Surrogate-model predictions

compound, method, remark, result
film of hexagonal PtSn(10-10) on orthorhombic Sr2Sn(100), ML-estimated r²SCAN+rVV10, this method failed a lab check: work of separation, separation work 1.65 J m-2
film of cubic HoTl(110) on B2 VTc(110), ML-estimated r²SCAN+rVV10, -, separation work 3.26 J m-2
film of orthorhombic AgCuS(100) on trigonal Se(10-10), ML-estimated r²SCAN+rVV10, -, separation work 0.3 J m-2
film of fcc Al(110) on rock-salt KI(110), ML-estimated r²SCAN+rVV10, this method failed a lab check: work of separation, separation work 0.32 J m-2
I-42d CdSnAs2(110) on R-3m BaGeF6(10-10), ML-estimated r²SCAN+rVV10, -, separation work 0.27 J m-2
Pb(111) on WB(110) (α-MoB structure), ML-estimated r²SCAN+rVV10, "this method has passed no lab check, and failed one on pairs that react", ideal work of separation (W_sep) 1.53 J m-2
film of cubic CoSi2(110) on orthorhombic Ta5B6(010), ML-estimated r²SCAN+rVV10, -, separation work 4.59 J m-2
film of tetragonal YSi2(101) on fcc Ag(111), ML-estimated r²SCAN+rVV10, -, separation work 1.83 J m-2
film of defect chalcopyrite ZnIn2Se4(100) on cubic ScF3(100), ML-estimated r²SCAN+rVV10, -, separation work 0.78 J m-2
film of hexagonal BaAg5(10-10) on hexagonal Co(10-11), ML-estimated r²SCAN+rVV10, -, separation work 2.25 J m-2
film of L12 VIr3(110) on trigonal TiTe2(0001), ML-estimated r²SCAN+rVV10, -, separation work 1.89 J m-2
film of half-Heusler ZrCoBi(100) on tetragonal BaTiO3(100), ML-estimated r²SCAN+rVV10, -, separation work 1.92 J m-2
film of orthorhombic ScSi(111) on rhombohedral Ti2O3(01-12), ML-estimated r²SCAN+rVV10, -, separation work 1.73 J m-2
CoAl(110)/FeSi-structured CoSi(110) interface, ML-estimated r²SCAN+rVV10, "this method has passed no lab check, and failed one on pairs that react", ideal work of separation (W_sep) 3.24 J m-2
film of rock-salt HoS(100) on tetragonal ZrO2(001), ML-estimated r²SCAN+rVV10, this method failed a lab check: work of separation, separation work 1.28 J m-2
Pnnm CuSe2(010) on P42/mnm IrO2(100), ML-estimated r²SCAN+rVV10, -, separation work 1.16 J m-2
film of cubic Ir(111) on hexagonal Zr5Al3C(0001), ML-estimated r²SCAN+rVV10, -, separation work 5.23 J m-2
film of tetragonal Sn(110) on tetragonal TaO2(100), ML-estimated r²SCAN+rVV10, -, separation work 0.7 J m-2
film of hexagonal VP(10-10) on fcc Au(100), ML-estimated r²SCAN+rVV10, -, separation work 2.2 J m-2
film of C15 NdPt2(100) on tetragonal Zr3Te(100), ML-estimated r²SCAN+rVV10, -, separation work 3.48 J m-2
I4/mmm Gd2BiO2(001) on P63/mmc Ta2AlC(0001), ML-estimated r²SCAN+rVV10, -, separation work 3.35 J m-2
P4/mmm Ba2Nb5O9(001) on I41/amd ScVO4(110), ML-estimated r²SCAN+rVV10, this method failed a lab check: work of separation, separation work 1.31 J m-2
film of hexagonal Ta4AlC3(0001) on hexagonal Ti(0001), ML-estimated r²SCAN+rVV10, -, separation work 4.92 J m-2
film of tetragonal Sr4P2O(001) on trigonal SiO2(10-11), ML-estimated r²SCAN+rVV10, -, separation work 2.24 J m-2
P-1 Bi4O7(100) on P63/mmc GaSe(0001), ML-estimated r²SCAN+rVV10, -, separation work 0.22 J m-2
Pnma Fe3C(010) on Pmc21 AlGaN2(010) [wurtzite (10-10)], ML-estimated r²SCAN+rVV10, this method failed a lab check: work of separation, separation work 2.81 J m-2
film of tetragonal ZrH2(101) on orthorhombic Nb2B3(010), ML-estimated r²SCAN+rVV10, -, separation work 3.45 J m-2
film of hexagonal Y5Ge3(10-10) on half-Heusler TaRuSb(110), ML-estimated r²SCAN+rVV10, this method failed a lab check: work of separation, separation work 2.78 J m-2
P4/mbm YB4(110) on I-42m Cu2HgGeS4(001), ML-estimated r²SCAN+rVV10, this method failed a lab check: work of separation, separation work 1.94 J m-2
film of fcc Pt(111) on hexagonal WS2(0001), ML-estimated r²SCAN+rVV10, this method failed a lab check: work of separation, separation work 1 J m-2
P4/mmm MnPd(001) on Pm-3m SrTiO3(100), ML-estimated r²SCAN+rVV10, this method failed a lab check: work of separation, separation work 2.43 J m-2
Co(0001)/Sc-ended aluminium diboride-structured ScB2(11−21) interface, ML-estimated r²SCAN+rVV10, "this method has passed no lab check, and failed one on pairs that react", ideal work of separation (W_sep) 2.76 J m-2